CuY₄Te₈O₃₁ (011̄) surface (P1), from the bulk band edges
functional: ML-DFT-HSE06
valence band maximum below the vacuum level: 8.6 eV

Ba₄SiGe₃O₁₂ (R3m)
functional: ML-DD-r2SCANH with spin-orbit coupling
estimated band gap: 6.3 eV

AlTiNi₂ (111) surface (Fm3̄m)
functional: ML-DFT (LDA)
surface energy σ: 2.6 J m⁻²

Sn₃Ga₂Be₄SiN₁₀ (111̄) surface (P2₁)
functional: ML-DFT-r2SCAN
valence band maximum below the vacuum level: 5.5 eV